# Estimates from a network trained on simulations for materials that may not exist

Calculations on vanadium incorporated on the zinc sublattice in ordered ZnSe₀.₈S₀.₂ [R3m] (in the growth that favours it most) with ML-r2SCAN with HSE06 band edges (remark: further charges may be stable) yield an E_form at the VBM (q = +2) of 0.16 eV.

With ML-r2SCAN+rVV10 with HSE06 band edges, we obtain for carbon incorporated on the nitrogen sublattice in Sr₃SbN [P6₃/mmc] (in the growth that favours it most) (remark: further charges may be stable) an E_form at the VBM (q = +2) of 0.90 eV.

Calculations on a germanium interstitial in Cu₂GeSe₃ (copper germanium selenide) [Cc] (in the growth that favours it most) with ML-r2SCAN+rVV10 with HSE06 band edges (remark: further charges may be stable) yield an E_form at the VBM (q = +2) of 2.14 eV.

Calculations on cobalt incorporated on the aluminum sublattice in RbAlGeO₄ [Pna2₁] (in the growth that favours it most) with ML-r2SCAN with HSE06 band edges (remark: further charges may be stable) yield an E_form at the VBM (q = +2) of -0.82 eV.

With ML-r2SCAN with HSE06 band edges, we obtain for arsenic incorporated on the nitrogen sublattice in Mg₄P₆N₁₂S [I4̄3m] (in the growth that favours it most) (remark: further charges may be stable) an E_form at the VBM (q = +2) of 0.70 eV.

With ML-r2SCAN with HSE06 band edges, we obtain for a missing oxygen atom in Ba₂BiTaO₆ [R3̄] (in the growth that favours it most) (remark: further charges may be stable) an E_form at the VBM (q = +2) of -1.97 eV.

Calculations on a missing zinc atom in ordered Cd₀.₅Zn₀.₅S [P3m1] (in the growth that favours it most) with ML-r2SCAN+rVV10 with HSE06 band edges (remark: further charges may be stable) yield an E_form at the VBM (q = +2) of 1.32 eV.

With ML-r2SCAN with HSE06 band edges, we obtain for interstitial Tl in TlYS3 [Pnma] (in the growth that favours it most) (remark: further charges may be stable) an E_form at the VBM (q = +2) of -0.61 eV.

With ML-r2SCAN with HSE06 band edges, we obtain for a missing selenium atom in LiKZnSiSe₄ [I4̄] (in the growth that favours it most) (remark: further charges may be stable) an E_form at the VBM (q = +2) of -0.45 eV.

With ML-r2SCAN with HSE06 band edges, we obtain for silicon on the magnesium site in Mg₂SiSe₄ [Pnma] (in the growth that favours it most) (remark: further charges may be stable) an E_form at the VBM (q = +2) of -0.79 eV.

Calculations on phosphorus incorporated on the nitrogen sublattice in AlN (aluminium nitride) [P6₃mc] (in the growth that favours it most) with ML-r2SCAN with HSE06 band edges (remark: further charges may be stable) yield an E_form at the VBM (q = +2) of 1.20 eV.

Calculations on Ta on Si's site in Ca3Al3NbSi2O14 [P321] (in the growth that favours it most) with ML-r2SCAN with HSE06 band edges (remark: further charges may be stable) yield an E_form at the VBM (q = +2) of -3.71 eV.

With ML-r2SCAN+rVV10 with HSE06 band edges, we obtain for a missing vanadium atom in V₂O₃(TeO₃)₂ [P2₁/c] (in the growth that favours it most) (remark: further charges may be stable) an E_form at the VBM (q = +2) of 2.85 eV.

Calculations on carbon incorporated on the oxygen sublattice in Ta₂O₅ (ditantalum pentoxide) [C2/c] (in the growth that favours it most) with ML-r2SCAN with HSE06 band edges (remark: further charges may be stable) yield an E_form at the VBM (q = +2) of -1.89 eV.

With ML-r2SCAN with HSE06 band edges, we obtain for nitrogen incorporated on the oxygen sublattice in ZnSb₂O₆ (zinc antimonate) [P4₂/mnm] (in the growth that favours it most) (remark: further charges may be stable) an E_form at the VBM (q = +2) of 2.28 eV.

Calculations on S vacancy in Al3S3P [R-3m] (in the growth that favours it most) with ML-r2SCAN with HSE06 band edges (remark: further charges may be stable) yield an E_form at the VBM (q = +2) of -0.94 eV.